# Output of a DFT surrogate for known or invented materials (not calculations)

[ML-r²SCAN+rVV10] In2GaAsSe3 (P1), temperature: 300: mean lattice thermal conductivity with one isotope of each element at 300 K by the Boltzmann equation in r2SCAN = 5 W/(m K)
[ML-r²SCAN+U and HSE06] CuCrF5 (C2/c): electronic permittivity = 2.5
[ML-r2SCAN] ZrHfGa6 (P4/mmm), (113) surface: surface energy = 1.2 J/m2
[ML-r²SCAN+rVV10] two-layer HfNI slab (remark: this method failed a lab check): work of separation = 0.28 J/m²
[ML-r²SCAN+rVV10 with HSE06 band edges] Na2CeNpS4 (P2/m), Li incorporated on the Na sublattice (Li(Na)) (remark: further charges may be stable): transition level above valence band (0/-1) = 1.8 eV
[ML-r²SCAN+rVV10] ReO3Cl (P21/c): mean electron effective mass = 7 m_e
[ML-r2SCAN] Ti3In (P4/mmm): shear modulus = 56 GPa
[ML-r²SCAN+rVV10 with HSE06 band edges] rhombohedral RbLaS2(10-14) covered by tetragonal tungsten disilicide (001) (remark: this method failed a lab check): electron barrier = 1.1 eV
[ML-r2SCAN] AlCoSi2 (P21), (110)-oriented surface: surface energy = 1.4 J/m2
[ML-r²SCAN+rVV10] a-P12Te59Se29 (remark: a learned potential made the glass): density = 5.1 g/cm³
[ML-r2SCAN] a-(SiO2)0.782(La2O3)0.149(ZrO2)0.069 (remark: a learned potential made the glass): static dielectric constant = 9
[ML-r2SCAN] CrPd2Pt2 (R-3m): shear modulus = 72 GPa